Learned estimates of DFT results.

When the junction between SrZr0.75Ti0.25O3 and Ba0.5Pb0.5HfO3, pseudomorphic on Ba0.5Sr0.5TiO3(001) is calculated with an ML model of a dielectric-dependent hybrid with spin–orbit coupling (remark: this method failed a lab check), the electron barrier from SrZr0.75Ti0.25O3 into Ba0.5Pb0.5HfO3 is -0.11 eV. When monoclinic Ti17O32 (C2/m) is calculated with ML-r2SCAN meta-GGA, the room-temperature resistivity is 144 uOhm cm. When monoclinic Hg3TlI7 (C2/m) is calculated with ML-r2SCAN meta-GGA, the effective mass of holes is 1.39 m0. We ran ML-r²SCAN+U on monoclinic MnAg3O4 (C2/m) (remark: without LO-TO splitting) and found that its top zone-centre optical mode is 604 cm⁻¹. When VIr3 on Si(111), with segregated Pd is calculated with ML-r²SCAN with HSE06 band edges (remark: this method failed a lab check), the electron barrier height is 0.75 eV. We ran ML-r²SCAN+rVV10 with HSE06 band edges on Ta5Si3(211) [I4/mcm] deposited on LuNiSb(110) [F-43m] (remark: this method failed a lab check) and found that its electron barrier height is 0.23 eV. When the junction between In0.5625Al0.25Ga0.1875As and Al0.75Ga0.25Sb, pseudomorphic on GaAs(001) is calculated with ML-HSE06 with spin–orbit coupling (remark: this method failed a lab check), the hole barrier from In0.5625Al0.25Ga0.1875As into Al0.75Ga0.25Sb is -0.79 eV. We ran ML-r2SCAN meta-GGA on the dilute limit of Se doping in cubic Nb (Im-3m) and found that its solution energy referenced to the solute's elemental chemical potential is -0.81 eV.